Estimated by a model fitted to DFT

| compound | space group | case | theory | result |
|---|---|---|---|---|
| elemental silicon (Si) | - | Mn–C complex (Mn_{i}–C_{Si}) | ML-HSE06 | Eb for (C_{Si}–Mn_{i})^{••} formed from C_{Si}^{×} + Mn_{i}^{••} (> 0 is attractive) -0.09 eV |
| α-aluminum(III) oxide | - | Sn–La complex (Sn_{Al}–La_{Al}) | ML-HSE06 | Eb for (La_{Al}–Sn_{Al})′ formed from La_{Al}^{×} + Sn_{Al}′ (> 0 is attractive) 0.36 eV |
| 4H-carborundum | - | vacancy–Ag complex (V_{Si}–Ag_{Si}) | ML-HSE06 | Eb for (Ag_{Si}–V_{Si})′′ formed from Ag_{Si}′ + V_{Si}′ (> 0 is attractive) 0.86 eV |
| beta-trisilicon tetranitride | P63/m, No. 176 | S–As complex (S_{N}–As_{Si}) | ML-predicted HSE06 | Eb for neutral pair from neutral constituents (> 0 is attractive) 3.64 eV |
| cubic ceric oxide | - | Mn–Li complex (Mn_{i}–Li_{i}) | surrogate HSE06 | Eb for (Li_{i}–Mn_{i})^{••••} formed from Li_{i}^{•} + Mn_{i}^{•••} (> 0 is attractive) -0.05 eV |
| monoclinic hafnium(IV) oxide | P21/c, No. 14 | La–Cd complex (La_{Hf}–Cd_{Hf}) | estimated HSE06 | Eb for EF at the CBM (> 0 is attractive) -0.19 eV |
| wurtzite GaN | P63mc | Ge on Ga's site next to Hf on Ga's site | ML-estimated HSE06 | Eb for (Ge_{Ga}–Hf_{Ga})^{••} formed from Ge_{Ga}^{•} + Hf_{Ga}^{•} (> 0 is attractive) -0.44 eV |
| zinc monoxide (ZnO) | - | Si–La complex (Si_{O}–La_{Zn}) | ML-predicted HSE06 | Eb for (La_{Zn}–Si_{O})^{•••} formed from La_{Zn}^{•} + Si_{O}^{••} (> 0 is attractive) -0.32 eV |
| m-zirconium(IV) oxide | - | N–I complex (N_{i}–I_{O}) | estimated HSE06 | Eb for (I_{O}–N_{i})′′′ formed from I_{O}′ + N_{i}′′ (> 0 is attractive) 0.31 eV |
| cuprite red copper oxide | - | Cr–Y complex (Cr_{i}–Y_{Cu}) | ML-HSE06 | Eb for (Y_{Cu}–Cr_{i})^{•} formed from Y_{Cu}^{×} + Cr_{i}^{•} (> 0 is attractive) 0.49 eV |
| wurtzite AlN | P63mc | Nb on Al's site next to Zn on Al's site | ML-predicted HSE06 | Eb for (Nb_{Al}–Zn_{Al})′ formed from Nb_{Al}^{×} + Zn_{Al}′ (> 0 is attractive) 0.14 eV |
| zinc-blende InP | F-43m | Ga on P's site next to S on P's site | ML-estimated HSE06 | Eb for neutral pair from neutral constituents (> 0 is attractive) 0.93 eV |
| beta-gallium sesquioxide | - | Si–Ag complex (Si_{Ga}–Ag_{Ga}) | estimated HSE06 | Eb for (Ag_{Ga}–Si_{Ga})′ formed from Ag_{Ga}′′ + Si_{Ga}^{•} (> 0 is attractive) 0.98 eV |
| zinc-blende SiGe | F-43m | As on Ge's site next to C on Si's site, an ordered alloy | ML-predicted HSE06 | Eb for (As_{Ge}–C_{Si})^{•} formed from As_{Ge}^{•} + C_{Si}^{×} (> 0 is attractive) -0.33 eV |
| zinc monoselenide (ZnSe) | - | H–Ca complex (H_{i}–Ca_{Zn}) | ML-HSE06 | Eb for (Ca_{Zn}–H_{i})′ formed from Ca_{Zn}^{×} + H_{i}′ (> 0 is attractive) 0.23 eV |
| C | Fd-3m | vacancy of C next to interstitial Li | ML-HSE06 | Eb for (V_{C}–Li_{i})′′ formed from V_{C}′′ + Li_{i}^{×} (> 0 is attractive) 6.71 eV |
| bixbyite diindium trioxide | - | Si–Li complex (Si_{In}–Li_{In}) | ML-predicted HSE06 | Eb for (Li_{In}–Si_{In})^{•} formed from Li_{In}^{×} + Si_{In}^{•} (> 0 is attractive) 1.01 eV |
| anatase titanium(IV) oxide | - | W–Si complex (W_{Ti}–Si_{Ti}) | ML-HSE06 | Eb for neutral pair from neutral constituents (> 0 is attractive) 0.01 eV |
| germanium (Ge) | - | Fe–Sn complex (Fe_{i}–Sn_{Ge}) | ML-predicted HSE06 | Eb for (Sn_{Ge}–Fe_{i})^{×} formed from Sn_{Ge}^{×} + Fe_{i}^{×} (> 0 is attractive) 0 eV |
| h-boron nitride | P63/mmc, No. 194 | Cl–Cl complex (Cl_{i}–Cl_{N}) | ML-estimated HSE06 | Eb for neutral pair from neutral constituents (> 0 is attractive) 2.87 eV |
| rhombohedral lanthanum aluminium oxide | R-3c, No. 167 | Si–Mg complex (Si_{La}–Mg_{Al}) | surrogate HSE06 | Eb for neutral pair from neutral constituents (> 0 is attractive) 5 eV |
| CuAu-I ordered In0.5Ga0.5As | - | Ni–Mn complex (Ni_{i}–Mn_{In}), atomically ordered alloy | ML-HSE06 | Eb for EF at the CBM (> 0 is attractive) 0.36 eV |
| MgO | Fm-3m | Cl on O's site next to Y on Mg's site | estimated HSE06 | Eb for (Cl_{O}–Y_{Mg})^{×} formed from Cl_{O}^{•} + Y_{Mg}^{×} + e⁻ (> 0 is attractive) 0.42 eV |
| A-lanthanum sesquioxide | - | Cl–B complex (Cl_{O}–B_{La}) | ML-HSE06 | Eb for (B_{La}–Cl_{O})^{•} formed from B_{La}^{×} + Cl_{O}^{•} (> 0 is attractive) 1.31 eV |
| gallium monoarsenide (GaAs) | - | vanadium interstitial defect paired with Ga-site Be | estimated HSE06 | Eb for (Be_{Ga}–vanadium_{i})^{•} formed from Be_{Ga}′ + vanadium_{i}^{••} (> 0 is attractive) 0.85 eV |
| monoclinic indium gallium zinc oxide (InGaZnO4) | P2/m, No. 10 | Zn–Ag complex (Zn_{Ga}–Ag_{In}), atomically ordered alloy | ML-HSE06 | Eb for (Ag_{In}–Zn_{Ga})^{×} formed from Ag_{In}^{×} + Zn_{Ga}^{×} (> 0 is attractive) 0.33 eV |
| zinc telluride (ZnTe) | - | P–La complex (P_{Te}–La_{Zn}) | ML-HSE06 | Eb for (La_{Zn}–P_{Te})^{×} formed from La_{Zn}^{•} + P_{Te}′ (> 0 is attractive) 0.64 eV |
| rutile SnO2 | P42/mnm | Mo on Sn's site next to Ta on Sn's site | surrogate HSE06 | Eb for (Mo_{Sn}–Ta_{Sn})^{••} formed from Mo_{Sn}^{•} + Ta_{Sn}^{•} (> 0 is attractive) -0.23 eV |
| HfSiO4 | I41/amd | vacancy of O next to interstitial vanadium (V, which isn't a vacancy) | estimated HSE06 | Eb for (V_{O}–vanadium_{i})^{•} formed from V_{O}^{×} + vanadium_{i}^{•} (> 0 is attractive) 1.54 eV |
| α-quartz SiO2 | P3221 | As on Si's site next to Nb on Si's site | ML-predicted HSE06 | Eb for (As_{Si}–Nb_{Si})^{×} formed from As_{Si}′ + Nb_{Si}^{•} (> 0 is attractive) 2.24 eV |